# Machine-learning estimates for possibly hypothetical materials

We ran ML-r2SCAN on amorphous Y<sub>20.2</sub>Ti<sub>9.5</sub>Zr<sub>7</sub>O<sub>63.3</sub> (remark: a learned potential made the glass) and found that its total dielectric constant (electronic + ionic) is 21.8.